Estimates, from a fitted model

Columns: ML-estimated Debye θ [K]; ML-estimated enthalpy of formation ΔH_f [eV per atom]; ML-estimated thermal conductivity λ [W/(m K)]
Ar2TaMn is 219, -0.15, 7.4
NiSb3 is 239, -0.17, 21.3
SnCu4Yb is 275, -0.31, 26.5
PbPdSc is 235, -0.74, 10.1
V1.92P0.08CdO6 is 380, -2.18, 3.11
Co2Hf4C (Fd-3m) is 284, -0.56, 4.27
SeSn3 is 180, -0.25, 13.3
W14Cd3Al6Nb2 is 351, -0.06, 17.2
iridium monophosphide is 344, -0.60, 17.7
Al2GeO5 is 723, -2.93, 8.5
HfAl7Cr5 is 479, -0.21, 4.95
MgNi2Tb is 265, -0.32, 30.4
In6V6Tm is 346, -0.15, 3.82
Ga2Co3Tm (P6/mmm) is 379, -0.43, 14.3
IrYb2 is 160, -0.60, 11.3
Cu2AlTa is 302, -0.19, 30.3